ML estimates for possibly hypothetical materials (not simulated directly).

With ML-r2SCAN with HSE06 band edges, we obtain for a Co-for-Mg substitution (Co_Mg) in Mg5CdS6 [C2/m, #12] (remark: further charges may be stable) a transition level ε(0/+1) measured from the VBM of 0.59 eV. With ML-r2SCAN+rVV10, we obtain for Cu2InGeTe4 [I-42m, #121] a heat of formation of -0.14 eV/atom. Calculations on Sr2HoWO6 [P2_1/c, #14] with ML-r2SCAN+U and HSE06 yield a static dielectric constant ε0 of 23.5. With ML-hybrid DFT (HSE06), we obtain for Ni2Sc2O5 [P-1, #2] a predicted band gap of 4.48 eV. Calculations on a (001) slab of Ge(SiO3)2 [P2_1/c, #14] with ML-r2SCAN+rVV10 yield an E_vac − E_VBM of 8.25 eV. Calculations on a neutral vacancy on the Cu sublattice (V_Cu) in NbCuGa [P2_1/m, #11] (copper chemical potential at its upper limit) with ML-DFT (r2SCAN) yield a ΔEf of 1.07 eV. Calculations on amorphous Te11Se68Ge21 with ML-r2SCAN+rVV10 (remark: a learned potential made the glass) yield a formation energy of -0.09 eV/atom. With ML-r2SCAN+rVV10, we obtain for NaLiZnSe2 [P3m1, #156] an isotopically pure average lattice thermal conductivity at room temperature (r2SCAN, BTE) of 2.83 W/m-K. Calculations on a Pb interstitial (Pb_i) in La2Pb2O7 [Fd-3m, #227] (optimal growth conditions for forming the defect) with ML-r2SCAN with HSE06 band edges (remark: further charges may be stable) yield a midgap formation energy of 2.23 eV. Calculations on orthorhombic RbO(011) deposited on trigonal SiO2(10-10) with ML-r2SCAN+rVV10 with HSE06 band edges yield a valence band offset Ev(RbO) − Ev(SiO2) of 4.88 eV. With ML-hybrid DFT (HSE06), we obtain for Sr2MgCdAs2Se [Cc] a predicted band gap of 1.89 eV. With ML-DFT (r2SCAN), we obtain for a-Ga0.76Sn0.12Ta0.09In0.03Ox (remark: a learned potential made the glass) a static dielectric constant of 12.6. Calculations on Mo(110) on N-ended Ti3AlN(001) (antiperovskite structure) with ML-r2SCAN+rVV10 (remark: this method failed a lab check) yield a work of separation of 3.84 J/m². With ML-PBEsol+SOC, we obtain for Ca3HoPd4 [Im-3m] a bulk resistivity at room temperature of 9.2 μΩ cm. Calculations on Pd2Te2Br3 [C2/m, #12] with ML-DFT (r2SCAN) yield a predicted band gap of 0.00 eV. Calculations on ScPt3 on O-terminated diamond(111) with ML-DFT (r2SCAN) yield a specific interface energy γi of -2.95 J/m².